These calculated values have been blurred a little, so none is exact.

Going by approximate hybrid DFT (HSE06), the energy at the N site in bulk In0.25Ga0.75N relative to the main interface site for P in place of N at the interface of In0.25Ga0.75N on GaN(0001) (2.85×10¹⁴ per cm²) should be 0.12 eV.
The energy difference, interfacial interstitial minus principal interface site that approximate hybrid DFT (HSE06) assigns to F_i at the AlN/GaN(0001) heterointerface (2.85×10¹⁴ cm⁻²) is about 0.0 eV.
Going by approximate DFT (r2SCAN), the substitutional impurity energy in the second atomic plane of germanium, referenced to the principal interface site for silicon occupying the germanium site at the interface of GaAs grown on (110)-oriented germanium (1.46×10¹⁴ cm⁻²) should be -0.02 eV.
Applied to the Ge/Si(001) heterojunction with Cl incorporated interstitially at the interface (1.69×10¹⁴ cm⁻²) (remark: another sort of site lies lower), approximate DFT (r2SCAN) gives the energy difference, interfacial interstitial minus principal interface site as -0.1 eV.
For interstitial lithium at the interface of Si0.5Ge0.5 grown on (110)-oriented silicon (1.19×10¹⁴ cm⁻²) (remark: the alloy is an ordered stand-in), the energy difference, interstitial in the Si interior minus principal interface site expected from approximate hybrid DFT (HSE06) is 0.09 eV.
Note that the approximate DFT (r2SCAN) E(P site, 2nd In0.5Ga0.5P atomic layer) − E(main interface site) for Bi in place of As or P at the interface of In0.5Ga0.5P on GaAs(001) (1.56×10¹⁴ per cm²) is 0.1 eV.
Density functional theory with approximate hybrid DFT (HSE06) puts the energy at the N site in bulk GaN relative to the main interface site for C_N at the Al0.25Ga0.75N/GaN(0001) interface (2.85×10¹⁴ cm⁻²) at about 0.00 eV.
In approximate hybrid DFT (HSE06), the E(Ga site, 2nd GaAs atomic layer) − E(main interface site) associated with the Be-for-Al or Be-for-Ga substitution at the heterointerface of AlAs on (001)-oriented GaAs (1.56×10¹⁴ cm⁻²) is about 0.10 eV.
For Sb in place of Ge or Si at the interface of Si0.5Ge0.5 on Si(001) (1.69×10¹⁴ per cm²) (remark: the alloy is an ordered stand-in), we find the approximate hybrid DFT (HSE06) relative energy when substituting for Si in the bulk-like region of Si (main interface site = 0) to be 0.0 eV.
System: the Ge/Si(111) heterojunction with Li incorporated interstitially at the interface (1.95×10¹⁴ cm⁻²); functional: approximate DFT (r2SCAN); energy difference, interstitial in the Ge interior minus principal interface site: about 0.1 eV.
